Neither calculated nor measured, every value below is a machine-learned model's estimate of what the named method would find. Some random noise has been added.

The relaxed film-substrate work of separation for a layer of W(110) on a substrate of RhSi(001) (FeSi structure) with N at a coverage of 1/4 ML sandwiched between them (remark: this method has passed no lab check, and failed one on pairs that react), according to ML-r²SCAN+rVV10, is 3.0 J/m^2.
This section concerns the Mg(0001)/NbC(001) (rock salt structure) interface with 1.0e15 atoms/cm² of O (remark: not checked against measurements), whose relaxed interfacial work of separation in ML-r²SCAN is about 0.92 J/m^2.
The ML-r²SCAN result for the impurity-modified work of separation of a film of Bi(0001) on YB6(111) (calcium hexaboride structure) with 5.2 atoms of Al per square nanometre at the interface (remark: not checked against measurements) is 0.6 J/m^2.
The short answer is that the ML-r²SCAN relaxed work of adhesion for the Sc(0001)/Ta-terminated Ta2B(001) (CuAl2 structure) stack with C at 0.40 monolayer coverage between the layers (remark: not checked against measurements) is about 3.4 J/m^2.
[ML-r²SCAN] The relaxed separation work (lower of the values for leaving the impurity on the film or on the substrate) for Pb(001) in contact with TaSi2(10-11) (C40 structure) across an interface containing S at a coverage of 0.33 ML (remark: not checked against measurements) is about 0.8 J/m^2.
Density functional theory with ML-r²SCAN puts the relaxed interfacial work of separation for CuZn(110) on Mg-terminated KMgF3(001) (cubic perovskite structure) with F impurities at 4.2e14 cm⁻² between them (remark: not checked against measurements) at 0.5 J/m^2.
Question: For B-terminated HfB2(0001) (aluminium diboride structure) coated with Al3Sc(111), with Si impurities at 2.7e14 cm⁻² at the boundary (remark: this method has passed no lab check, and failed one on pairs that react), what is the interfacial work of separation (both surfaces relaxed, impurity retained by the one that binds it more strongly) in ML-r²SCAN+rVV10? Answer: about 2.2 J/m^2.
The value we adopt for the ML-r²SCAN relaxed film-substrate work of separation of Co(0001)/La2SiO5(100) (X1 oxyorthosilicate structure) with H at 5.7 atoms per nm² between film and substrate (remark: not checked against measurements) is 0.8 J/m^2.
Evaluating the relaxed separation energy per unit area for AgMg(110)/ScB2(10-11) (aluminium diboride structure) with a sheet density of 3.6e14 C atoms per cm² between film and substrate (remark: this method has passed no lab check, and failed one on pairs that react) with ML-r²SCAN+rVV10 gives about 1.8 J/m^2.
Applied to Hf-terminated SrHfO3(101) (orthorhombic perovskite structure) coated with Sn(100), with H at a dose of 1.4e15 cm^-2 at the boundary (remark: this method failed a lab check: a work of adhesion's change between two substrates), ML-r²SCAN+rVV10 gives the work of separation after relaxation as about 0.4 J/m^2.
We consider Pd(111) bonded to HfO2(101) (tetragonal zirconia structure) with O impurities at 8.9e14 cm⁻² in between (remark: this method failed a lab check: a work of adhesion's change between two substrates), for which the ML-r²SCAN+rVV10 relaxed interfacial work of separation is 0.7 J/m^2.
Within ML-r²SCAN, the interfacial work of separation for CuZn(110)/WSi2(001) (molybdenum disilicide structure) with O at a dose of 1.1e15 cm^-2 between film and substrate (remark: not checked against measurements) comes to 0.8 J/m^2.
We report the ML-r²SCAN relaxed separation energy per unit area for a layer of TiAl(101) on a substrate of HfO2(101) (tetragonal zirconia structure) with 1.0e15 Ti atoms per square centimetre sandwiched between them (remark: not checked against measurements) as 2.5 J/m^2.
System: the Ir(111)/Pt-terminated PtCoO2(0001) (delafossite structure) junction incorporating H at an areal density of 10.4 nm^-2 (remark: this method has passed no lab check, and failed one on pairs that react); functional: ML-r²SCAN+rVV10; relaxed work of separation (impurity left on the energetically preferred surface): 3.1 J/m^2.
